Estimates, from a fitted model

# ML-estimated forbidden gap [eV]; ML-estimated highest optical phonon frequency [wavenumbers]; ML-estimated Hill shear modulus [GPa]
Br$_{2}$I$_{8}$FeGe$_{4}$O$_{4}$ (#14): 2.23 742 7.5
Na$_{2}$ZnSn$_{1.98}$Ge$_{0.02}$S$_{6}$: 2.89 405 11.2
PrH$_{3}$S$_{2}$O$_{9}$ (#14): 7.12 2397 20.9
BrNa$_{0.8}$Rb$_{0.2}$: 6.72 154 10.0
Be$_{0.9}$Co$_{0.1}$V$_{2}$O$_{6}$: 1.90 1091 30.6
Ge$_{0.04}$Pb$_{0.9}$Se$_{0.96}$S$_{0.1}$: 0.33 82.7 23.8
MgTi$_{2}$N$_{7}$: 2.11 1207 87
Tl$_{6}$OI$_{4}$: 2.03 281 7.3
CsKAsS3: 2.66 425 7.2
Sr$_{2}$GaCuSe$_{4}$ (#121): 1.93 250 24.1
Tl$_{3}$O: 0.87 241 10.1
Cs$_{2}$BaP$_{2}$S$_{6}$: 4.11 590 9.0
Sr$_{0.6}$Cd$_{0.4}$O (#225): 3.17 448 53
H$_{4}$Si (#19): 9.54 2509 2.93
Ca$_{8}$Al$_{10}$B$_{12}$O$_{41}$: 6.66 1366 37.6
CsSmHgO3: 3.41 624 24.1
BaTe$_{3}$Ge: 0.61 248 10.7
Ba$_{2}$YbCe$_{4}$TaO$_{12}$: 3.21 690 58
Gd$_{3}$NiGa$_{0.9}$In$_{0.1}$S$_{7}$: 1.98 414 32.8
Zn$_{2}$PCl: 2.66 359 21.6
Mn$_{2}$Mo$_{3}$S$_{8}$ (#186): 1.26 446 38.1
Pt$_{4}$Cl$_{8}$O$_{9}$: 1.75 803 18.1
TaOF: 1.35 594 77
Er$_{3}$CoIn$_{0.25}$Ga$_{0.75}$S$_{7}$: 1.57 406 33.2
Bi$_{4}$Pb$_{7}$S$_{13}$: 0.70 253 23.3
Ga$_{0.02}$Al$_{0.98}$As: 2.24 378 42.5
Hg2.7Cd0.3Te2Cl2: 2.43 255 10.1
Na$_{3}$AlAs$_{2}$: 1.36 370 15.2
CrInTe3 (Pnma): 0.24 233 17.4
Sr$_{2.9}$Nb$_{0.1}$As$_{2}$F$_{6}$: 2.23 477 24.8
SrGe0.6Si0.4O3: 5.16 989 59
KBr0.8N0.2O3 (Pnma): 4.38 1037 11.4